| crystal | space group | case | functional | remark | result |
|---|---|---|---|---|---|
| Ba2SrWO6 | P2_1/c | at 300 K | ML-DFT (r2SCAN) | - | isotopically pure lattice thermal conductivity 1.3 W/(m·K) |
| amorphous Co47La27Fe19Nb7 oxynitride with 19% N | - | - | ML-r2SCAN+rVV10 | a learned potential made the glass | E 89 GPa |
| TaSb25Se40 | R3 | - | ML-r2SCAN+rVV10 | - | CBM effective mass 0.9 m0 |
| largely disordered La3Hf/a-ZrO2, with 4.5 O/nm² at the interface | - | - | ML-DFT (r2SCAN) | a learned potential made the glass; this method failed a lab check | EWF 3.5 eV |
| Mg2Cu on InGaP2(110) | - | - | ML-DFT (r2SCAN) | - | interface energy 0.1 J m⁻² |
| Mg4BeSe5 | Cmmm | v_Mg defect, in the growth that favours it most | ML-r2SCAN with HSE06 band edges | further charges may be stable | formation energy ΔE_f with the Fermi level at the center of the bandgap 0.0 eV |
| Al0.9375Ga0.0625As/AlSb heterojunction, coherently strained to (001)-oriented GaSb | - | - | ML-HSE06 + SOC | this method failed a lab check | valence band offset E_v(Al0.9375Ga0.0625As) − E_v(AlSb) -0.4 eV |
| Sn2Sb2Te4Pb | P-3m1 | - | ML-DFT (r2SCAN) | - | bulk modulus K 34 GPa |
| Cd (0001) on top of LiF (110) | - | - | ML-r2SCAN+rVV10 | this method failed a lab check | work of separation 0.4 J m⁻² |
| Ba3MgTa2O9 | P-3m1 | Al on Mg's site | ML-r2SCAN with HSE06 band edges | further charges may be stable | (+/0) charge transition level above the VBM 4.6 eV |
| ScTe2 | R32 | - | ML-r2SCAN+rVV10 | - | bulk modulus K 38 GPa |
| K2BaZnRuO6 | P2/c | neutral v_O defect, O-rich | ML-DFT (r2SCAN) | - | E_form 0.9 eV |